Learned estimates of DFT results for known or invented materials.

triclinic C26H30N8O6S2 (01-1) (space group P-1, no. 2) by ML-r2SCAN → γ_surf 0.07 J/m2
tetragonal Ni3Ca4Al (112) (space group I4/mmm, no. 139) by ML-r2SCAN → γ_surf 0.73 J/m2
trigonal lithium strontium hexafluoroaluminate (LiSrAlF6) (space group P-31c, no. 163), (11-22) face by ML-r2SCAN → γ_surf 0.66 J/m2
orthorhombic Cu2SnSeO2 (110) (space group Cmc21, no. 36) by ML-r2SCAN+rVV10 → γ_surf 0.42 J/m2
tetragonal In2AlP3 (116) (space group I-4m2, no. 119) by ML-r2SCAN → γ_surf 0.84 J/m2
monoclinic VCdHg3Pd3 (001) (space group P2/m, no. 10) by ML-PBEsol → γ_surf 0.64 J/m2
monoclinic Ta2TeS8 (100) (space group P21/c, no. 14) by ML-r2SCAN → γ_surf 0.06 J/m2
monoclinic NaSe2O5 (100) (space group C2/m, no. 12) by ML-r2SCAN → γ_surf 0.18 J/m2
monoclinic CaAsSe3 (100) (space group C2/m, no. 12) by ML-r2SCAN+rVV10 → γ_surf 0.24 J/m2
BaNiPdGaPb (space group P4/nmm), (201) surface by ML-r2SCAN → γ_surf 0.74 J/m2
orthorhombic Ca10Ga3Bi3 (011) (space group Cccm, no. 66) by ML-r2SCAN → γ_surf 0.65 J/m2
tetragonal Y9Mg5Ni4 (001) (space group P4/mmm, no. 123) by ML-r2SCAN → γ_surf 0.87 J/m2
monoclinic K2Se2O7 (100) (space group C2, no. 5) by ML-r2SCAN+D4 → γ_surf 0.24 J/m2
ThHfZr4Si2O16 (space group P2), (010) surface by ML-r2SCAN → γ_surf 1.37 J/m2
orthorhombic IrAs (101) (space group Pnma, no. 62) by ML-r2SCAN+rVV10 → γ_surf 1.09 J/m2
CsIn2Cu3MoO8 (space group P-1), (2-21) surface by ML-r2SCAN → γ_surf 0.50 J/m2
Zn6Ga11Fe2Cu14 (space group Cmmm), (101) surface by ML-r2SCAN → γ_surf 1.15 J/m2
orthorhombic NdNiGe2 (111) (space group Cmcm, no. 63) by ML-r2SCAN → γ_surf 1.17 J/m2
PrOs12 (space group Fm-3m), (110) surface by ML-r2SCAN → γ_surf 2.77 J/m2
orthorhombic Sc4AuC2 (130) (space group Cmcm, no. 63) by ML-r2SCAN → γ_surf 1.31 J/m2
tetragonal AlCo2Au (110) (space group P4/mmm, no. 123) by ML-r2SCAN → γ_surf 1.61 J/m2
orthorhombic YNbRu2 (130) (space group Cmmm, no. 65) by ML-r2SCAN → γ_surf 2.03 J/m2
tetragonal CaIrGe3 (111) (space group I4mm, no. 107) by ML-r2SCAN → γ_surf 1.06 J/m2
orthorhombic Ag3AlGe2 (001) (space group Pmma, no. 51) by ML-r2SCAN+rVV10 → γ_surf 0.83 J/m2